Properties predicted by machine learning for possibly hypothetical materials (not calculations):

Compound & Method & Remark & Electron barrier from the first layer into the second [eV] \\
\hline
In0.8125Ga0.1875As0.4375P0.5625–Zn0.3125Mg0.6875Se0.0625Te0.9375 heterointerface (substrate: InP(001)) & ML-HSE06 with spin–orbit coupling & this method failed a lab check & 1.17 \\
Ga0.8125Al0.1875Sb–MgTe0.5625S0.4375 heterointerface (substrate: GaSb(001)) & ML-HSE06 with spin–orbit coupling & this method failed a lab check & 0.40 \\
In0.1875Al0.1875Ga0.625As–Cd0.125Mg0.875S0.9375Se0.0625 heterointerface (substrate: InP(110)) & ML-HSE06 with spin–orbit coupling & this method failed a lab check & 0.58 \\
GaSb0.0625P0.9375–GaAs heterointerface (substrate: GaAs(110)) & ML-HSE06 with spin–orbit coupling & this method failed a lab check & -0.14 \\
Sn0.09375Si0.90625–GaAs heterointerface (substrate: GaP(001)) & ML-HSE06 with spin–orbit coupling & this method failed a lab check & 0.55 \\
AlSb0.375As0.625–Ga0.1875In0.8125As heterointerface (substrate: In0.625Al0.375As(001)) & ML-HSE06 with spin–orbit coupling & this method failed a lab check & -0.95 \\
Cd0.8125Zn0.1875Se–Mg0.75Zn0.25Se heterointerface (substrate: ZnSe(001)) & ML-HSE06 with spin–orbit coupling & this method failed a lab check & 1.01 \\
In0.5Al0.3125Ga0.1875As–Ga0.625In0.375As heterointerface (substrate: In0.5625Ga0.4375As(001)) & ML-HSE06 with spin–orbit coupling & this method failed a lab check & -0.30 \\